Estimated by a model fitted to DFT

formula & method & remark & ideal work of separation [J/m2] \\
\hline
Pd$_{3}$Te$_{2}$(110)/FePt(001) interface & surrogate r²SCAN+rVV10 & - & 3.12 \\
Mo$_{2}$GaC(0001)/Cu$_{2}$S(100) interface & surrogate r²SCAN+rVV10 & this method failed a lab check: work of separation & 2.6 \\
P63/m Ti3Se4(10-10) on Fm-3m Li2S(110) & surrogate r²SCAN+rVV10 & this method failed a lab check: work of separation & 0.72 \\
AlP(110)/SnTe(110) interface & surrogate r²SCAN+rVV10 & - & 0.47 \\
Co$_{2}$MnGa(100)/Dy(10$\bar{1}$0) interface & surrogate r²SCAN+rVV10 & - & 3.51 \\
R-3m PdCoO2(01-15) on F-43m InAs(110) & surrogate r²SCAN+rVV10 & this method failed a lab check: work of separation & 1.67 \\
Pm-3m AuZn(110) on F-43m ZnS(100) & surrogate r²SCAN+rVV10 & this method failed a lab check: work of separation & 1.08 \\
Ir(100)/Ge(111) interface & surrogate r²SCAN+rVV10 & this method failed a lab check: work of separation & 3.67 \\
ScPt$_{3}$(110)/NbAs$_{2}$(20$\bar{1}$) interface & surrogate r²SCAN+rVV10 & - & 3.14 \\
Pm-3m NbRh3(110) on Immm Na2PtO2(001) & surrogate r²SCAN+rVV10 & this method failed a lab check: work of separation & 1.28 \\
Ru(0001)/ZnSnSb$_{2}$(110) interface & surrogate r²SCAN+rVV10 & this method failed a lab check: work of separation & 2.42 \\
AuZn(110)/TiB$_{2}$(10$\bar{1}$2) interface & surrogate r²SCAN+rVV10 & - & 2.86 \\
LiPb(10$\bar{1}$1)/Zr$_{3}$Te(100) interface & surrogate r²SCAN+rVV10 & - & 1.79 \\
Ni$_{3}$Sn$_{4}$(100)/Cu(111) interface & surrogate r²SCAN+rVV10 & - & 2.59 \\
YGe$_{3}$(001)/SrAl$_{4}$O$_{7}$(110) interface & surrogate r²SCAN+rVV10 & this method failed a lab check: work of separation & 1.62 \\
P6/mmm NbB2(10-11) on Pna21 BeSiN2(100) & surrogate r²SCAN+rVV10 & this method failed a lab check: work of separation & 2.19 \\